## BeHgSe2 (I-42d, tetragonal)
ML-DD-r2SCANH with spin-orbit coupling results
excess of the smallest direct bandgap over the fundamental bandgap at the DD-r2SCANH level: 0.000 eV